Estimates, from a fitted model

For each compound: ML-estimated fundamental band gap [eV]; ML-estimated formation enthalpy [eV/atom]; ML-estimated highest optical phonon frequency [cm-1]; ML-estimated high-frequency dielectric constant; ML-estimated thermal conductivity [W/(m K)]
YNaTe2 | 2.29, -1.52, 171, 6.5, 1.98
In2Cd0.94Zn0.06Se4 | 1.66, -0.67, 216, 6.7, 2.03
Pnma SrSnS3 | 1.65, -1.32, 344, 6.9, 1.06
Fm-3m Cs1.88K0.12ZrCl6 | 4.77, -2.32, 332, 2.85, 0.68
Ge0.17Pb0.95Se0.83S0.05 | 0.54, -0.40, 187, 17.2, 0.474
Ba0.3Sr0.7TiO3 | 3.35, -3.46, 665, 5.3, 4.34
HoKTe3Zn | 1.75, -1.21, 187, 6.6, 0.98
Rb2Sn2Hg2.92Zn0.08S8 | 2.46, -0.66, 389, 5.1, 0.496
Tl2SeCl6 | 2.52, -0.75, 317, 4.63, 0.56
Eu0.92Hg0.08LiPSe4 | 2.02, -1.07, 458, 5.8, 1.09
Tl0.02Ag0.98InSe2 | 1.26, -0.46, 217, 7.4, 0.86
Sr2Ag2CoTe2O2 | 1.35, -1.41, 412, 7.3, 1.21
KYbO2 | 4.47, -3.01, 506, 3.35, 4.29
Sr2Ni0.3Zn0.7WO6 | 3.38, -2.66, 870, 4.32, 2.09
GdTlS2 | 2.19, -1.66, 253, 7.1, 1.16
Ca0.06Mg0.94F2 | 12.00, -3.91, 536, 1.88, 10.2
PbPd(IO3)4 | 1.85, -0.48, 837, 4.56, 1.24
Sr2GeSe2S2 | 2.65, -1.58, 386, 5.1, 1.08
Mg2SnTe4 | 0.88, -0.67, 262, 7.8, 1.12
Pd0.3Fe0.7I2 | 2.69, -0.34, 231, 5.9, 1.50
TbAgSe2 | 1.69, -1.36, 188, 7.5, 0.89
Cd0.19Hg0.81Te | 0.12, -0.21, 152, 12.4, 0.94
C2/c ZrTl2MgO4 | 2.91, -2.37, 634, 5.1, 1.75
PtSeO | 1.02, -0.43, 505, 13.3, 9.5